Estimates, from a fitted model

# ML-estimated lattice constant a [angstroms]; ML-estimated highest phonon frequency [cm-1]
As1 Mn1 S1 [P2_13, #198], 5.38, 332
Se6 Sm1 Tl9 [I4/m, #87], 9.5, 164
Ir5 P2 Ti1 Yb2 [P4/mbm, #127], 7.8, 386
Dy4 Ge2 O7 S3 [I4_1/amd, #141], 10.4, 715
As2 Li2 O15 Te3 [I4_1/amd, #141], 6.02, 929
Bi2Te1.48Se1.52 [R-3m, #166], 4.22, 157
Cu1 Ge1 Li2 [F-43m, #216], 5.91, 433
S8 Si1 Ta4 [F-43m, #216], 8.9, 528
Ni0.96W0.04 [Fm-3m, #225], 5.43, 301
Br6 Cs4 Hg1 [R-3c, #167], 13.6, 153
Ni1 O6 Sn1 Sr3 [R-3c, #167], 8.1, 658
Dy1.93La0.07Ge2O7 [Fd-3m, #227], 9.9, 804
Co1 Fe1 Ni2 O6 [I4/m, #87], 5.43, 636
As1 Ba2 Cr1 Fe1 O3 [P4/nmm, #129], 4.06, 559
Mg4 Sr3 Te3 [I-43d, #220], 5.96, 244
Fe1 N1 Pr1 Pt1 [P4/nmm, #129], 3.95, 522